W(110)/KMgF3(110) (cubic perovskite type) interface by ML-r²SCAN+rVV10 with HSE06 band edges -> electron barrier 3.19 eV
Mo(110)/La2SiO5(100) (X1 oxyorthosilicate type) interface by ML-r²SCAN+rVV10 with HSE06 band edges -> electron barrier 2.12 eV